Estimates for ideal, clean interfaces

Compound	Theory	Remark	Interfacial work of separation [J/m²]
Na₃As(0001) (P6₃/mmc) covered by VTc(110) (Pm3̄m)	ML-estimated r2SCAN+rVV10	this method failed a lab check: work of separation	1.16
Fm-3m Ir(100) on Fd-3m ZnFe2O4(100)	ML-estimated r2SCAN+rVV10	this method failed a lab check: work of separation	2.7
Cmcm CaAg(001) on F-43m ZnTe(100)	ML-estimated r2SCAN+rVV10	this method failed a lab check: work of separation	1.33
LaZn₅(0001) (P6/mmm) covered by TbMg(100) (Pm3̄m)	ML-estimated r2SCAN+rVV10	-	2.65
Fm-3m PtSn2(111) on Fm-3m Co2FeGa(111)	ML-estimated r2SCAN+rVV10	-	2.8
BaCu₂O₂(001) (I4₁/amd) covered by Zr₅Ge₃(0001) (P6₃/mcm)	ML-estimated r2SCAN+rVV10	this method failed a lab check: work of separation	2.64
KF(100) (Fm3̄m) covered by HfZrO₄(001) (P2₁) [ferroelectric hafnia (100)]	ML-estimated r2SCAN+rVV10	-	0.82
TaAs(103) (I4₁md) covered by Bi(011̄5) (R3̄m)	ML-estimated r2SCAN+rVV10	-	0.79